Estimates, from a fitted model

Columns: ML-estimated formation enthalpy per atom [eV/atom]; ML-estimated Debye θ [K]
intermetallic Ga₃Pt₇: -0.52 259
intermetallic Ba₂Sn₁₇: -0.28 178
Cs₆AsO₅Cl: -1.8 146
ordered Mg₀.₅Hg₀.₅O: -1.7 281
Cu3NaSe2: -0.48 211
MoSeO₅: -1.5 301
Be(AlH4)2 (P-3m1): -0.03 454
Hf0.01Ti0.99H1.5: -0.45 606